# ML estimates for real and hypothetical materials (not calculations)

- TePr2OsO6 (P21/c), at 300 K: ML-r2SCAN frequency at 50% cumulative lattice thermal conductivity 48.1 1/cm
- CuPdNiSb (F4̄3m): ML-r2SCAN energy of the lowest plasmon mode 15.1 eV
- cubic CdS(110)/SiC(110) (F4̄3m) interface: ML-r2SCAN+rVV10 shortest nearest-neighbour distance across the interface 2.08 Å
- Ga₉In₃As₁₆S₃₂ (P2₁): ML-r2SCAN and HSE06 max. longitudinal piezo coefficient d 7.8 pC/N
- Ta₅Li₇O₁₆ (P1̄): ML-r2SCAN+U net spin moment 0.000 Bohr magnetons per atom
- Ca₂Li₇AsN₄ (Pc): ML-r2SCAN shifted to the HSE06 gap photon energy at which the direct absorption coefficient reaches 1 μm⁻¹ 1.67 eV
- SnCu₃Rh₁₂ (P4/mmm): ML-r2SCAN minimum plasma frequency 4.08 eV
- CaAl4Zn4Fe4 (I-4m2): ML-r2SCAN resistivity × MFP along the best axis 20.3 ×10⁻¹⁶ Ω m²